Learned estimates of DFT results for known or invented materials (not first-principles results):

ML-HSE06 gives Al2TeO6 (P321, No. 150) a predicted minimum direct band gap of 5.10 eV.

ML-r²SCAN predicts that LaCo8Ga4 (I4/mmm) has a localized surface plasmon resonance quality factor −ε1/ε2 at 633 nm of 0.21.